Estimated by a model fitted to DFT

In(101)/MgAl2O4(001) stack by ML-predicted r²SCAN+rVV10 (remark: this method failed a lab check: a work of adhesion's change between two substrates) -> W_sep 0.43 J m-2
Pm-3m PdCu3(111) on Pnnm In4Te3(010) by ML-predicted r²SCAN+rVV10 (remark: this method failed a lab check: work of separation) -> W_sep 0.86 J m-2
P6/mmm CoSn(20-21) on Fm-3m CoSi2(110) by ML-predicted r²SCAN+rVV10 -> W_sep 2.76 J m-2
hexagonal Tm(0001) deposited on tetragonal Ti2N(111) by ML-predicted r²SCAN+rVV10 -> W_sep 3.27 J m-2
Pnma PtGe(001) on I4mm BaSrTi2O6(110) [perovskite (100)] by ML-predicted r²SCAN+rVV10 (remark: this method failed a lab check: work of separation) -> W_sep 1.25 J m-2
cubic Nb3Pt(100) deposited on TaN(10-10) (P-6m2) by ML-predicted r²SCAN+rVV10 -> W_sep 3.19 J m-2
cubic Cu3Au(111) deposited on orthorhombic AlGaN2(010) [wurtzite (10-10)] by ML-predicted r²SCAN+rVV10 (remark: this method failed a lab check: work of separation) -> W_sep 1.86 J m-2
Mg(0001) on TaN-ended Ta2N(11−21) (ε-Fe2N structure) by ML-predicted r²SCAN+rVV10 (remark: this method has passed no lab check, and failed one on pairs that react) -> W_sep 2.54 J m-2
bcc Na(110) deposited on rhombohedral KPrTe2(0001) by ML-predicted r²SCAN+rVV10 (remark: this method failed a lab check: work of separation) -> W_sep 0.27 J m-2
zinc-blende ZnTe(110) deposited on tetragonal HfO2(001) by ML-predicted r²SCAN+rVV10 -> W_sep 0.27 J m-2
P6222 NbSi2(10-10) on Cmcm TiSi2(010) by ML-predicted r²SCAN+rVV10 -> W_sep 3.44 J m-2
orthorhombic IrSi(011) deposited on fcc Al(100) by ML-predicted r²SCAN+rVV10 -> W_sep 2.66 J m-2
tetragonal Si3Ge(210) [diamond structure (310)] deposited on orthorhombic MgB4(001) by ML-predicted r²SCAN+rVV10 -> W_sep 2.37 J m-2
Fm-3m LaBi(100) on Im-3m Mo(110) by ML-predicted r²SCAN+rVV10 -> W_sep 2.27 J m-2
η′-Cu6Sn5(100) deposited on cubic LaPd3(110) by ML-predicted r²SCAN+rVV10 -> W_sep 2.81 J m-2
rutile RuO2(101) deposited on fluorite-type HgF2(100) by ML-predicted r²SCAN+rVV10 (remark: this method failed a lab check: work of separation) -> W_sep 1.82 J m-2
Fd-3m Bi2Ru2O7(111) on Imma BaPbO3(110) by ML-predicted r²SCAN+rVV10 (remark: this method failed a lab check: work of separation) -> W_sep 1.72 J m-2
fcc Al(100) deposited on hexagonal LaZn5(10-10) by ML-predicted r²SCAN+rVV10 -> W_sep 2.34 J m-2
cubic CoSi2(111) deposited on cubic ScPdSb(110) by ML-predicted r²SCAN+rVV10 (remark: this method failed a lab check: work of separation) -> W_sep 2.06 J m-2
orthorhombic Cu3Sn(021) deposited on hexagonal LaCu2(10-11) by ML-predicted r²SCAN+rVV10 -> W_sep 2.38 J m-2
tetragonal NbP(101) deposited on orthorhombic Ag3Sn(001) by ML-predicted r²SCAN+rVV10 -> W_sep 2.05 J m-2
hexagonal TiB2(10-12) deposited on tetragonal Bi2OS2(001) by ML-predicted r²SCAN+rVV10 (remark: this method failed a lab check: work of separation) -> W_sep 2.5 J m-2
hexagonal WC(11-20) deposited on trigonal PtSe2(0001) by ML-predicted r²SCAN+rVV10 -> W_sep 1.38 J m-2
P63/mmc V2GaC(0001) on P41212 SiO2(100) by ML-predicted r²SCAN+rVV10 (remark: this method failed a lab check: work of separation) -> W_sep 3.18 J m-2